ML-HSE06 predicts that a titanium substitutional on niobium in Nb3AlTeSeO10 (P-1) (remark: further charges may be stable) has a charge-state transition level (+/0) referenced to the VBM of 0.73 eV. ML-r2SCAN+rVV10 with HSE06 band edges predicts that F on O's site in C16H12K2O6 (P21/c) (remark: further charges may be stable) has a charge-state transition level (+/0) referenced to the VBM of 2.65 eV. ML-r2SCAN+rVV10 with HSE06 band edges gives In vacancy in MgIn2SnAs4 (I-42m) (remark: further charges may be stable) a charge-state transition level (+/0) referenced to the VBM of 0.85 eV. ML-r2SCAN with HSE06 band edges gives interstitial Ga in Sc2Ga3NO6 (P-6) (remark: further charges may be stable) a charge-state transition level (+/0) referenced to the VBM of 3.85 eV. ML-r2SCAN with HSE06 band edges gives a vacant arsenic site in InLa3As4 (P-43m) (remark: further charges may be stable) a charge-state transition level (+/0) referenced to the VBM of 0.81 eV. ML-HSE06 predicts that Al on Mg's site in Mg2CdZnS4 (I-42m) (remark: further charges may be stable) has a charge-state transition level (+/0) referenced to the VBM of 3.46 eV. ML-r2SCAN with HSE06 band edges gives an antimony substitutional on tellurium in CoGeTe (Pbca) (remark: further charges may be stable) a charge-state transition level (+/0) referenced to the VBM of 0.11 eV. ML-HSE06 gives a zirconium substitutional on yttrium in yttrium oxyfluoride (YOF) (R-3m) (remark: further charges may be stable) a charge-state transition level (+/0) referenced to the VBM of 5.62 eV. ML-HSE06 predicts that a vacant selenium site in La2K2O2TeSe (P4mm) (remark: further charges may be stable) has a charge-state transition level (+/0) referenced to the VBM of 2.39 eV. ML-HSE06 predicts that a palladium-on-tantalum antisite in Ta2Pd3Te8 (Pbam) (remark: further charges may be stable) has a charge-state transition level (+/0) referenced to the VBM of 0.30 eV. ML-HSE06 predicts that interstitial hydrogen in magnesium orthotitanate (Mg2TiO4) (P1) (remark: further charges may be stable) has a charge-state transition level (+/0) referenced to the VBM of 3.83 eV. ML-HSE06 predicts that a holmium substitutional on cadmium in CdZnSi2P4 (I-4) (remark: further charges may be stable; 4f levels left out) has a charge-state transition level (+/0) referenced to the VBM of 1.96 eV. ML-HSE06 gives a silicon substitutional on aluminum in AgZn2AlS4 (I-42m) (remark: further charges may be stable) a charge-state transition level (+/0) referenced to the VBM of 3.04 eV. ML-DD-RSH-CAM gives a promethium substitutional on lanthanum in LaCuS2 (P21/c) (remark: further charges may be stable; 4f levels left out) a charge-state transition level (+/0) referenced to the VBM of 0.01 eV. ML-HSE06 gives a nitrogen-on-indium antisite in ordered In0.25Al0.75N (P-43m) (remark: further charges may be stable) a charge-state transition level (+/0) referenced to the VBM of 2.11 eV. ML-HSE06 predicts that a manganese substitutional on gallium in Zn3Cd3Ga4N8 (C2) (remark: further charges may be stable) has a charge-state transition level (+/0) referenced to the VBM of 0.70 eV.